{"compound": "ZrW₂O₈ (zirconium tungstate)", "space_group": "P2₁3, no. 198", "system": "Sc_{Zr} center", "method": "an ML model of the study of a defect (r2SCAN, against HSE06's band edges)", "remark": "further charges may be stable", "defect formation energy E_f (E_F at midgap, most favorable chemical potentials) [eV]": 0.64}
{"compound": "BeZrV₂O₈", "space_group": "I4̄m2, no. 119", "system": "Va_{V} center, in the growth regime where the defect forms most readily", "method": "ML-r2SCAN with HSE06 band edges", "remark": "further charges may be stable", "formation energy with the Fermi level at midgap [eV]": 6.39}
{"compound": "Au2S3", "space_group": "Pnma", "system": "H on S's site, in the growth that favours it most", "method": "ML-r2SCAN+rVV10 with HSE06 band edges", "remark": "further charges may be stable", "formation energy with the Fermi level at midgap [eV]": 1.40}
{"compound": "Ca₃AlP₃", "space_group": "Pnma, no. 62", "system": "Li_{Ca} center, in the growth regime where the defect forms most readily", "method": "ML-r2SCAN with HSE06 band edges", "remark": "further charges may be stable", "formation energy with the Fermi level at midgap [eV]": 0.75}
{"compound": "orthorhombic inverse perovskite Ca₃GeO", "space_group": "Pnma, no. 62", "system": "Sm_{Ca} center", "method": "an ML model of the study of a defect (r2SCAN, against HSE06's band edges)", "remark": "further charges may be stable", "defect formation energy E_f (E_F at midgap, most favorable chemical potentials) [eV]": 0.34}
{"compound": "Ba₃WN₄", "space_group": "Pmn2₁, no. 31", "system": "Va_{W} center, in the growth regime where the defect forms most readily", "method": "ML-r2SCAN with HSE06 band edges", "remark": "further charges may be stable", "formation energy with the Fermi level at midgap [eV]": 3.77}
{"compound": "PO₂", "space_group": "Pnma, no. 62", "system": "N_{O} center, in the growth regime where the defect forms most readily", "method": "ML-r2SCAN+rVV10 with HSE06 band edges", "remark": "further charges may be stable", "formation energy with the Fermi level at midgap [eV]": 1.34}
{"compound": "K₄CuIrO₆", "space_group": "C2/c, no. 15", "system": "Cl_{O} center, in the growth regime where the defect forms most readily", "method": "ML-r2SCAN with HSE06 band edges", "remark": "further charges may be stable", "formation energy with the Fermi level at midgap [eV]": 1.61}
{"compound": "Cu₁₆TcB₁₅S₃₂", "space_group": "P4̄, no. 81", "system": "Cl_{S} center, in the growth regime where the defect forms most readily", "method": "ML-r2SCAN+rVV10 with HSE06 band edges", "remark": "further charges may be stable", "formation energy with the Fermi level at midgap [eV]": 1.40}
{"compound": "Lu₂Te₃ (lutetium(III) telluride)", "space_group": "I4̄3m, no. 217", "system": "F_{Te} center, in the growth regime where the defect forms most readily", "method": "ML-r2SCAN+rVV10 with HSE06 band edges", "remark": "further charges may be stable", "formation energy with the Fermi level at midgap [eV]": 1.30}
{"compound": "Y₂MgSe₄ spinel", "system": "Br_{Se} center, in the growth regime where the defect forms most readily", "method": "ML-r2SCAN+rVV10 with HSE06 band edges", "remark": "further charges may be stable", "formation energy with the Fermi level at midgap [eV]": -0.52}
{"compound": "Cd₂(TeO₄)(OH)₂", "space_group": "C2/c, no. 15", "system": "Va_{O} center, in the growth regime where the defect forms most readily", "method": "ML-r2SCAN with HSE06 band edges", "remark": "further charges may be stable", "formation energy with the Fermi level at midgap [eV]": 0.80}
{"compound": "MgIn10Se10S6", "space_group": "R3m", "system": "Se on S's site, in the growth that favours it most", "method": "ML-r2SCAN+rVV10 with HSE06 band edges", "remark": "further charges may be stable", "formation energy with the Fermi level at midgap [eV]": -0.13}
{"compound": "SrHfS₃ (strontium hafnium sulfide)", "space_group": "Pnma, no. 62", "system": "N_{S} center", "method": "an ML model of the study of a defect (r2SCAN+rVV10, against HSE06's band edges)", "remark": "further charges may be stable", "defect formation energy E_f (E_F at midgap, most favorable chemical potentials) [eV]": 1.59}
{"compound": "ZnInGaO₄ (indium gallium zinc oxide)", "space_group": "Cmcm, no. 63", "system": "Sb_{In} center, in the growth regime where the defect forms most readily", "method": "ML-r2SCAN with HSE06 band edges", "remark": "further charges may be stable", "formation energy with the Fermi level at midgap [eV]": -1.15}
{"compound": "TiO₂ (titania)", "space_group": "Pnma, no. 62", "system": "Agᵢ center", "method": "an ML model of the study of a defect (r2SCAN, against HSE06's band edges)", "remark": "further charges may be stable", "defect formation energy E_f (E_F at midgap, most favorable chemical potentials) [eV]": 1.31}